ML estimates (not first-principles results):

(ZnO)0.794(SnO2)0.175(Ga2O3)0.031 glass / ML-r²SCAN+rVV10 (remark: a learned potential made the glass) / mass density (ρ) 5.83 g cm⁻³
amorphous Si72Ge28 oxynitride with 75% N / ML-r²SCAN+rVV10 (remark: a learned potential made the glass) / mass density (ρ) 3.43 g cm⁻³
Zr0.83Ti0.13Al0.04O1.98 glass / ML-r²SCAN+rVV10 (remark: a learned potential made the glass) / mass density (ρ) 5.27 g cm⁻³
Ge10As24Te66 glass / ML-r²SCAN+rVV10 (remark: a learned potential made the glass) / mass density (ρ) 5.39 g cm⁻³
amorphous Zn80Zr20 oxide / ML-r²SCAN+rVV10 (remark: a learned potential made the glass) / mass density (ρ) 5.52 g cm⁻³
(Y2O3)0.29(HfO2)0.465(SiO2)0.155(TiO2)0.09 glass / ML-r²SCAN+rVV10 (remark: a learned potential made the glass) / mass density (ρ) 6.41 g cm⁻³
La21Si36Te43 glass / ML-r²SCAN+rVV10 (remark: a learned potential made the glass) / mass density (ρ) 4.91 g cm⁻³
W64Ni36 glass / ML-r2SCAN (remark: a learned potential made the glass) / mass density (ρ) 16.27 g cm⁻³
(HfO2)0.557(SiO2)0.32(ZrO2)0.093(Al2O3)0.031 glass / ML-r²SCAN+rVV10 (remark: a learned potential made the glass) / mass density (ρ) 6.46 g cm⁻³
amorphous Fe55Zr45 oxide / ML-r²SCAN+rVV10 (remark: a learned potential made the glass) / mass density (ρ) 5.38 g cm⁻³
amorphous Al50Ti38Bi12 oxide / ML-r²SCAN+rVV10 (remark: a learned potential made the glass) / mass density (ρ) 4.37 g cm⁻³
amorphous Si62Al30Mo8 oxynitride with 50% N / ML-r²SCAN+rVV10 (remark: a learned potential made the glass) / mass density (ρ) 3.17 g cm⁻³
Ge63As7Sb2Se28 glass / ML-r²SCAN+rVV10 (remark: a learned potential made the glass) / mass density (ρ) 5.01 g cm⁻³
(ZnO)0.74(SiO2)0.16(GeO2)0.1 glass / ML-r²SCAN+rVV10 (remark: a learned potential made the glass) / mass density (ρ) 4.80 g cm⁻³
amorphous As70La30 oxide / ML-r²SCAN+rVV10 (remark: a learned potential made the glass) / mass density (ρ) 4.90 g cm⁻³
(ZrO2)0.4(ZnO)0.32(TiO2)0.28 glass / ML-r²SCAN+rVV10 (remark: a learned potential made the glass) / mass density (ρ) 5.09 g cm⁻³
amorphous Ge6Se81Te13 / ML-r²SCAN+rVV10 (remark: a learned potential made the glass) / mass density (ρ) 4.46 g cm⁻³
Zn9Se91 glass / ML-r²SCAN+rVV10 (remark: a learned potential made the glass) / mass density (ρ) 4.30 g cm⁻³
amorphous Sb18Se71S11 / ML-r²SCAN+rVV10 (remark: a learned potential made the glass) / mass density (ρ) 4.49 g cm⁻³
Co44Fe33Zr9B14 glass / ML-r2SCAN (remark: a learned potential made the glass) / mass density (ρ) 7.83 g cm⁻³
Ti84Ba10Mo6 glass / ML-r2SCAN (remark: a learned potential made the glass) / mass density (ρ) 4.81 g cm⁻³
(In2O3)0.717(Ga2O3)0.053(GeO2)0.124(SnO2)0.106 glass / ML-r²SCAN+rVV10 (remark: a learned potential made the glass) / mass density (ρ) 6.65 g cm⁻³
(Al2O3)0.538(MgO)0.323(SiO2)0.138 glass / ML-r²SCAN+rVV10 (remark: a learned potential made the glass) / mass density (ρ) 3.02 g cm⁻³
(HfO2)0.549(Y2O3)0.209(Al2O3)0.098(SiO2)0.144 glass / ML-r²SCAN+rVV10 (remark: a learned potential made the glass) / mass density (ρ) 6.59 g cm⁻³
(In2O3)0.638(WO3)0.276(B2O3)0.086 glass / ML-r²SCAN+rVV10 (remark: a learned potential made the glass) / mass density (ρ) 6.65 g cm⁻³
amorphous B35Si29Li23Al13 oxide / ML-r²SCAN+rVV10 (remark: a learned potential made the glass) / mass density (ρ) 2.22 g cm⁻³
(BaO)0.747(Al2O3)0.099(TiO2)0.099(ZnO)0.055 glass / ML-r²SCAN+rVV10 (remark: a learned potential made the glass) / mass density (ρ) 5.10 g cm⁻³
amorphous As23Lu4Se73 / ML-r²SCAN+rVV10 (remark: a learned potential made the glass) / mass density (ρ) 4.49 g cm⁻³
amorphous Ta70Ni13La17 / ML-r2SCAN (remark: a learned potential made the glass) / mass density (ρ) 12.88 g cm⁻³
amorphous Sc37Zr26La19Ti18 oxide / ML-r²SCAN+rVV10 (remark: a learned potential made the glass) / mass density (ρ) 4.90 g cm⁻³
(In2O3)0.339(Y2O3)0.198(SnO2)0.347(Ga2O3)0.116 glass / ML-r²SCAN+rVV10 (remark: a learned potential made the glass) / mass density (ρ) 6.22 g cm⁻³
(ZnO)0.64(SiO2)0.19(WO3)0.17 glass / ML-r²SCAN+rVV10 (remark: a learned potential made the glass) / mass density (ρ) 5.24 g cm⁻³